Machine-learning estimates, not calculations

Compound & Functional & Remark & W$_{sep}$ [J/m^2] \\
\hline
TiW(100) (Fd$\bar{3}$m) [bcc (100)] on top of LaMg$_3$(111) (Fm$\bar{3}$m) & estimated r2SCAN+rVV10 & - & 2.43 \\
WC(10$\bar{1}$0) (P$\bar{6}$m2) on top of Cu$_2$HgSiTe$_4$(001) (I$\bar{4}$2m) & estimated r2SCAN+rVV10 & this method failed a lab check: work of separation & 1.14 \\
P63/mmc Pt2Si3(0001) on F-43m AlAs(111)A & estimated r2SCAN+rVV10 & this method failed a lab check: work of separation & 1.72 \\
Fm-3m Al(111) on Pnnm CrB4(100) & estimated r2SCAN+rVV10 & - & 3.97 \\
Fe$_3$Si(100) (Fm$\bar{3}$m) on top of Li$_2$Te(111) (Fm$\bar{3}$m) & estimated r2SCAN+rVV10 & this method failed a lab check: work of separation & 0.92 \\
Ta$_2$N(11$\bar{2}$$\bar{1}$) (P$\bar{3}$1m) on top of Cu$_2$CdSiTe$_4$(110) (I$\bar{4}$2m) & estimated r2SCAN+rVV10 & this method failed a lab check: work of separation & 1.91 \\
Pm-3m TaIr3(100) on P213 PdGa(100) & estimated r2SCAN+rVV10 & - & 3.7 \\
Ta$_2$N(0001) (P$\bar{3}$1m) on top of PtF$_4$(010) (Fdd2) & estimated r2SCAN+rVV10 & this method failed a lab check: work of separation & 6.57 \\
Pmmn CuTe(001) on I4/mmm Pt2Si(101) & estimated r2SCAN+rVV10 & - & 0.86 \\
I41/a ZrGeO4(112) on I4/mmm Ba2ZnN2(101) & estimated r2SCAN+rVV10 & - & 0.91 \\
Sb$_2$Te(0001) (P$\bar{3}$m1) on top of CdS(0001)B (P6$_3$mc) & estimated r2SCAN+rVV10 & this method failed a lab check: work of separation & 0.42 \\
Fddd TiSi2(010) on P42/mnm MoO2(100) & estimated r2SCAN+rVV10 & - & 2.57 \\
RbLaO$_2$(0001) (R$\bar{3}$m) on top of SrH$_2$(001) (Pnma) & estimated r2SCAN+rVV10 & - & 0.29 \\
PdSi(011) (Pnma) on top of MoP(10$\bar{1}$1) (P$\bar{6}$m2) & estimated r2SCAN+rVV10 & - & 2.8 \\
R-3m Bi(01-12) on P63/mmc RhTe(10-10) & estimated r2SCAN+rVV10 & - & 0.7 \\
Fm-3m Rh(111) on P21/c MoO2(010) & estimated r2SCAN+rVV10 & - & 1.99 \\
CaZrO$_3$(010) (Pnma) on top of BaMoO$_4$(001) (I4$_1$/a) & estimated r2SCAN+rVV10 & - & 1.5 \\
ScB$_2$(10$\bar{1}$1) (P6/mmm) on top of Sc$_2$C(0001) (P$\bar{3}$m1) & estimated r2SCAN+rVV10 & - & 3.05 \\
PbF$_4$(001) (I4/mmm) on top of ScF$_3$(100) (Pm$\bar{3}$m) & estimated r2SCAN+rVV10 & - & 0.75 \\
Zr$_5$Al$_3$C(10$\bar{1}$1) (P6$_3$/mcm) on top of CoSn$_2$(101) (I4/mcm) & estimated r2SCAN+rVV10 & - & 2.7 \\
Zr$_2$Se(010) (Pnnm) on top of YSi(001) (Cmcm) & estimated r2SCAN+rVV10 & - & 1.99 \\
Ru(0001) deposited on rutile-structured GeO$_2$(100) & estimated r2SCAN+rVV10 & this method failed a lab check: a work of adhesion's change between two substrates & 1.53 \\
Pnma LaScO3(100) on P-4m2 InGaP2(112) [zincblende (110)] & estimated r2SCAN+rVV10 & - & 1.37 \\
YPt$_2$(100) (Fd$\bar{3}$m) on top of NbP(001) (I4$_1$md) & estimated r2SCAN+rVV10 & - & 3.62 \\